Within ML-r²SCAN, the (010) face of FeCsO₂ in Pna2₁ is found to have an ionization energy of 3.14 eV.

Within ML-r2SCAN with HSE06 band edges, the Mg₅Ga₂/CdS(0001) metal-semiconductor junction (remark: this method failed a lab check) is found to have an electron barrier of -0.30 eV.